Source of all values: a machine-learned model estimating the named method's output, not calculations or measurements. Some random noise has been added.

When the Pd(001)/B-terminated Mo2B(001) interface after the addition of 3.3 atoms of chlorine per square nanometre (remark: not checked against measurements) is treated with ML-r2SCAN, the relaxed interfacial work of separation is 1.5 J/m2.
According to ML-r²SCAN+rVV10, the relaxed work of separation for a film of In(101) on Al-terminated LiAlO2(101) with 0.56 ML of sulfur at the interface (remark: this method failed a lab check: a work of adhesion's change between two substrates) equals 1.29 J/m2.
Method: ML-r2SCAN; property: interfacial work of separation; structure: Al3Sc(111) bonded to WSi-terminated W5Si3(110) with 1.1e15 phosphorus atoms per square centimetre in between (remark: not checked against measurements); value: about 1.5 J/m2.
Our ML-r2SCAN estimate of the impurity-modified work of separation for an overlayer of W(110) on TiSi-terminated Ti5Si3(10-11) with 9.8 atoms/nm² of hydrogen at the buried interface (remark: not checked against measurements) is about 2.9 J/m2.
The value we adopt for the ML-r²SCAN+rVV10 separation energy per unit area (after relaxation, impurity kept on the side that minimizes the energy) of the Cu(111)/NaTaO3(010) interface with 7.8 fluorine atoms per square nanometre (remark: this method failed a lab check: a work of adhesion's change between two substrates) is 0.75 J/m2.
The ML-r2SCAN number for the relaxed adhesion energy (work per area to split the interface, minimized over which surface keeps the impurity) of the Ni(001)/Y2SiO5(001) boundary decorated with 1.2e15 atoms/cm² of phosphorus (remark: not checked against measurements) is 0.7 J/m2.
The entry for Co(0001) on CeO2(111) with 11.8 atoms/nm² of chlorine where the two meet (remark: not checked against measurements) records the ML-r2SCAN relaxed work of separation (impurity left on the energetically preferred surface) as about 0.2 J/m2.
The interfacial work of separation (both surfaces relaxed, impurity retained by the one that binds it more strongly) obtained with ML-r2SCAN for Ir(111)/baddeleyite-type HfO2(111) with boron impurities at 8.2e14 cm⁻² between film and substrate (remark: not checked against measurements) is 1.65 J/m2.
The impurity-modified work of separation for the Sr(111)/Al-terminated V2AlC(0001) interface with an amount of chromium equivalent to 2.14 ML (remark: this method has passed no lab check, and failed one on pairs that react), according to ML-r²SCAN+rVV10, is 2.0 J/m2.
Note on a film of Bi(0001) on VC(001) with chlorine at a dose of 7.8e14 cm^-2 at the interface (remark: not checked against measurements): relaxed interfacial work of separation with ML-r2SCAN is about 0.48 J/m2.
Within ML-r2SCAN, the work of separation (relaxed, with the impurity staying on whichever surface gives the lower energy) for the Co(0001)/Li3PO4(110) interface with carbon at 0.62 monolayer coverage (remark: not checked against measurements) comes to about 0.4 J/m2.
Method: ML-r2SCAN; property: separation energy per unit area (after relaxation, impurity kept on the side that minimizes the energy); structure: ZrSi(111) covered first with chlorine at a dose of 1.3e15 cm^-2 and then with NiAl(110) (remark: not checked against measurements); value: 0.82 J/m2.
